Estimated by a model fitted to DFT

Formula	Theory	Remark	Result
F-43m ZnTe (110)/I-42d CdSnAs2 (101)	ML-r2SCAN+rVV10	-	separation work 0.51 J/m2
Fd-3m LaMg2 (111)/Pm-3n W (111)	ML-r2SCAN+rVV10	-	separation work 3.46 J/m2
Pm-3n Nb3Au(110) on P-62m Pt2Ge(10-10)	ML-r2SCAN+rVV10	-	separation work 4.63 J/m2
R32 Ni3Se2(10-11) on Fm-3m HgPo(110)	ML-r2SCAN+rVV10	-	separation work 0.99 J/m2
P-421c Pd4Se (001)/Fd-3m YRh2 (100)	ML-r2SCAN+rVV10	-	separation work 4.47 J/m2
I-42m Cu2ZnGeS4(110) on Pnma YAlO3(100)	ML-r2SCAN+rVV10	-	separation work 0.99 J/m2
P63/mmc Ti (10-10)/P213 RuGe (100)	ML-r2SCAN+rVV10	this method failed a lab check: work of separation	separation work 5 J/m2
F-43m YPtSb (110)/Pnma GdGaO3 (001)	ML-r2SCAN+rVV10	-	separation work 1.48 J/m2
Pb (001) on a BaO (001) (rock salt type) substrate	ML-r2SCAN+rVV10	this method failed a lab check: a work of adhesion's change between two substrates	ideal work of separation (W_sep) 0.55 J/m2
Fm-3m LaS (100)/P63mc KSnAs (10-10)	ML-r2SCAN+rVV10	this method failed a lab check: work of separation	separation work 0.9 J/m2
P6/mmm HfB2 (0001)/Fddd TiSi2 (001)	ML-r2SCAN+rVV10	-	separation work 4.62 J/m2
I4/mcm Fe2B(001) on I4/mcm Ba3SiO5(001)	ML-r2SCAN+rVV10	this method failed a lab check: work of separation	separation work 1.4 J/m2
P63/mmc Tl (10-11)/Fm-3m HfO2 (111)	ML-r2SCAN+rVV10	this method failed a lab check: work of separation	separation work 0.52 J/m2
Pm-3m Ti3AlC (110)/P-3m1 Ba3MgNb2O9 (11-20)	ML-r2SCAN+rVV10	this method failed a lab check: work of separation	separation work 2.4 J/m2
P42/mnm RuO2 (110)/I4/mcm Co2B (211)	ML-r2SCAN+rVV10	-	separation work 2.49 J/m2
P63/mcm Sc5Ge3 (10-10)/P6/mmm ThNi2 (10-10)	ML-r2SCAN+rVV10	-	separation work 3.75 J/m2